Neural-network predictions for materials that may not exist:

| formula | method | remark | DC dielectric constant |
|---|---|---|---|
| glassy zirconium hafnium niobium aluminum oxide (Hf/(Zr+Hf+Nb+Al) = 0.3, Nb/(Zr+Hf+Nb+Al) = 0.22, Al/(Zr+Hf+Nb+Al) = 0.15) | ML-r2SCAN meta-GGA | a learned potential made the glass | 19.9 |
| glassy Si$_{0.694}$B$_{0.125}$N$_{0.181}$:H (28 at.% H, 1.971 g/cc) | ML-r2SCAN meta-GGA | a learned potential made the glass | 10.7 |
| amorphous As27Ge23Si18Se32 | ML-r2SCAN meta-GGA | a learned potential made the glass | 13.4 |
| glassy lanthanum hafnium oxide (Hf/(La+Hf) = 0.49) | ML-r2SCAN meta-GGA | a learned potential made the glass | 22.4 |
| amorphous Y50Zr29La21 oxide | ML-r2SCAN meta-GGA | a learned potential made the glass | 21.6 |
| glassy ZTO (Sn:Zn = 92:8) | ML-r2SCAN meta-GGA | a learned potential made the glass | 14.7 |
| glassy PMgON (31.2 at.% P, 3.9 at.% Mg, 31.2 at.% O and 33.8 at.% N) | ML-r2SCAN meta-GGA | a learned potential made the glass | 6.94 |
| glassy (Ga$_{0.87}$In$_{0.13}$)$_{2}$O$_{3}$ | ML-r2SCAN meta-GGA | a learned potential made the glass | 11.8 |
| glassy BiSiON (29.5 at.% Bi, 11.5 at.% Si, 42.5 at.% O and 16.5 at.% N) | ML-r2SCAN meta-GGA | a learned potential made the glass | 22.4 |
| glassy WAlBaON (22.3 at.% W, 9.3 at.% Al, 2.7 at.% Ba, 29.5 at.% O and 36.1 at.% N) | ML-r2SCAN meta-GGA | a learned potential made the glass | 15.6 |
| glassy SiAlLaON (29.3 at.% Si, 6.8 at.% Al, 4 at.% La, 29.9 at.% O and 29.9 at.% N) | ML-r2SCAN meta-GGA | a learned potential made the glass | 9.3 |
| glassy S-Sb-Se (21 at.% Sb and 5 at.% Se, balance S) | ML-r2SCAN meta-GGA | a learned potential made the glass | 11.6 |
| glassy LaZrON (31.5 at.% La, 7.9 at.% Zr, 55.8 at.% O and 4.8 at.% N) | ML-r2SCAN meta-GGA | a learned potential made the glass | 26.7 |
| glassy HfLuON (22.2 at.% Hf, 17.5 at.% Lu, 39.8 at.% O and 20.5 at.% N) | ML-r2SCAN meta-GGA | a learned potential made the glass | 20.5 |
| glassy ZrTiON (25.8 at.% Zr, 15.8 at.% Ti, 8.8 at.% O and 49.6 at.% N) | ML-r2SCAN meta-GGA | a learned potential made the glass | 31.9 |
| glassy Al-Te (38 at.% Te, balance Al) | ML-r2SCAN meta-GGA | a learned potential made the glass | 13.3 |
| amorphous As27Si5Fe68 | ML-r2SCAN meta-GGA | a learned potential made the glass | 14.9 |
| non-crystalline Si26.7La5.2B2.8O65.3 | ML-r2SCAN meta-GGA | a learned potential made the glass | 6.13 |
| glassy Hf-Te-O (cation ratio Hf:Te = 57:43) | ML-r2SCAN meta-GGA | a learned potential made the glass | 17.2 |
| glassy Ge-Se-Si (39 at.% Se and 17 at.% Si, balance Ge) | ML-r2SCAN meta-GGA | a learned potential made the glass | 15.5 |
| glassy tin tungsten scandium titanium oxide (W/(Sn+W+Sc+Ti) = 0.19, Sc/(Sn+W+Sc+Ti) = 0.06, Ti/(Sn+W+Sc+Ti) = 0.06) | ML-r2SCAN meta-GGA | a learned potential made the glass | 14.8 |
| glassy Ge-S-Sb-Te (29 at.% S, 18 at.% Sb and 13 at.% Te, balance Ge) | ML-r2SCAN meta-GGA | a learned potential made the glass | 25.0 |
| glassy tellurium germanium silicon aluminum oxide (Ge/(Te+Ge+Si+Al) = 0.24, Si/(Te+Ge+Si+Al) = 0.23, Al/(Te+Ge+Si+Al) = 0.05) | ML-r2SCAN meta-GGA | a learned potential made the glass | 11.0 |
| amorphous Pt80Hf20 oxide | ML-r2SCAN meta-GGA | a learned potential made the glass | 13.9 |